# Neural-network predictions

crystal	method	remark	result
amorphous Sn65Ir21Mg14 oxide	ML-r²SCAN+rVV10	a learned potential made the glass	E_form -1.8 eV/atom
BeS(111)B (F-43m) grown on SiS2(100) (Ibam)	ML-r²SCAN+rVV10 with HSE06 band edges	-	valence band offset Ev(film) − Ev(substrate) 1.3 eV